Y2ZrS4 (space group C2/m, No. 12)
functional: ML-PBEsol
electron-phonon resistivity at 300 K: 79 micro-ohm cm

Ti3Al2Zn4 (space group I4mm)
functional: ML-PBEsol with spin–orbit coupling
electron-phonon resistivity at 300 K: 34.5 micro-ohm cm

VNbSe (space group P4/nmm)
functional: ML-r2SCAN
electron-phonon resistivity at 300 K: 88 micro-ohm cm

Be3AlCoRu (space group I4/m)
functional: ML-r2SCAN
electron-phonon resistivity at 300 K: 18.2 micro-ohm cm

Zr2BeSi (space group P21/m, No. 11)
functional: ML-PBEsol
electron-phonon resistivity at 300 K: 30.3 micro-ohm cm

TiNiIrGa (space group I-4m2, No. 119)
functional: ML-r2SCAN
electron-phonon resistivity at 300 K: 33.5 micro-ohm cm

RhSn3 (space group Cmcm, No. 63)
functional: ML-r2SCAN
electron-phonon resistivity at 300 K: 26.6 micro-ohm cm

Rb2Sc6Te9 (space group P-62m, No. 189)
functional: ML-PBEsol
electron-phonon resistivity at 300 K: 74 micro-ohm cm